Li2CaNiS3 (R3m), temperature: 300
functional: ML-r²SCAN
mean lattice thermal conductivity with one isotope of each element at 300 K by the Boltzmann equation in r2SCAN: 5.2 W/(m K)

As2Ga2MgS (Cmc2_1), temperature: 300
functional: ML-r²SCAN
mean lattice thermal conductivity with one isotope of each element at 300 K by the Boltzmann equation in r2SCAN: 16.7 W/(m K)

Au6Ge2Ru3Sb3Se9Te5 (Cm), at 300 K
functional: ML-r²SCAN
isotopically pure lattice thermal conductivity: 0.98 W/(m K)

CaLiO4P (P6_3), temperature: 300
functional: ML-r²SCAN
mean lattice thermal conductivity with one isotope of each element at 300 K by the Boltzmann equation in r2SCAN: 2.13 W/(m K)

B6CP6Si (R3m), at 300 K
functional: ML-r²SCAN
isotopically pure lattice thermal conductivity: 257 W/(m K)

Sr2CdAs2 (Cmc21), at 300 K
functional: ML-r²SCAN+rVV10
isotopically pure lattice thermal conductivity: 1.90 W/(m K)

CuInMg2Se4 (Pmn2_1), temperature: 300
functional: ML-r²SCAN
mean lattice thermal conductivity with one isotope of each element at 300 K by the Boltzmann equation in r2SCAN: 5.5 W/(m K)

C15H16N2O3 (P-1)
functional: ML-r²SCAN+rVV10
mean lattice thermal conductivity with one isotope of each element at 300 K by the Boltzmann equation in r2SCAN: 1.67 W/(m K)